Estimated by a model fitted to DFT

Ni(111) on B-ended NbB2(0001) (aluminium diboride structure) was studied in ML-estimated r2SCAN+rVV10 (remark: this method has passed no lab check, and failed one on pairs that react), where its ideal work of separation equals 4.73 J m⁻².
Pm-3m CoAl (110)/Fm-3m NaCl (100) was studied in ML-estimated r2SCAN+rVV10 (remark: this method failed a lab check: work of separation), where its ideal work of separation equals 0.25 J m⁻².
Pa-3 MgSe2 (110)/Pm-3m Sr3BiN (110) was studied in ML-estimated r2SCAN+rVV10, where its ideal work of separation equals 1.38 J m⁻².
Im-3m Ta(110) on Pm-3m Ti3AlN(100) was studied in ML-estimated r2SCAN+rVV10, where its ideal work of separation equals 3.83 J m⁻².
Fd-3m HfMo2 (110)/Fm-3m ZrB12 (100) was studied in ML-estimated r2SCAN+rVV10, where its ideal work of separation equals 5.28 J m⁻².
P-3m1 Pr2O3 (01-11)/Fm-3m CaF2 (111) was studied in ML-estimated r2SCAN+rVV10, where its ideal work of separation equals 1.08 J m⁻².
Fd-3m SrPd2 (111)/Pm-3m TmIn3 (111) was studied in ML-estimated r2SCAN+rVV10, where its ideal work of separation equals 1.94 J m⁻².
Within ML-estimated r2SCAN+rVV10, Pm-3m ZrRu (100)/Fm-3m Pt (111) is found to have an ideal work of separation of 5.57 J m⁻².